Properties predicted by machine learning for real and hypothetical materials (not first-principles results)

Compound & Space group & System & Method & Remark & Result \\
\hline
Sr3Ni4Ge4 & I-43m & - & ML-DFT-r2SCAN & - & plasma frequency 2.7 eV \\
film of P$_{0.5}$Sc$_{0.5}$O$_{1.71}$N$_{0.19}$ on GaN & - & - & ML-r2SCAN with hybrid band edges & a learned potential made the glass; this method failed a lab check & electron barrier 3.2 eV \\
Bi$_{2}$Te$_{3}$ & C2/m & substitutional zirconium impurity at the bismuth site ($\mathrm{Zr_{Bi}}$) & ML-DFT-HSE06 & further charges may be stable & transition level above valence band (+1/0) 0.6 eV \\
Ca$_{4}$Cu$_{6}$Ni$_{5}$O$_{15}$ & Cm & - & ML-r2SCAN+U & - & energy of formation -1.5 eV per atom \\
K$_{2}$PbNpS$_{4}$ & Cm & - & ML-r2SCAN+rVV10 & - & mean electron mass 11 electron masses \\
Nb$_{3}$GaN$_{3}$ & Pmma & - & ML-r2SCAN+rVV10 & - & shear modulus 137 GPa \\
BaSrAsCl & P4/nmm & As_Sr + Sr_As antisite pair, charge: 0 & ML-DFT-r2SCAN & - & energy to exchange two nearby atoms 6.0 eV \\
glassy Y$_{2}$O$_{3}$/Ga$_{2}$O$_{3}$-doped MgO (13.7 mol% Y$_{2}$O$_{3}$ and 5.4 mol% Ga$_{2}$O$_{3}$) & - & - & ML-r2SCAN+rVV10 & a learned potential made the glass & Young's modulus 118 GPa \\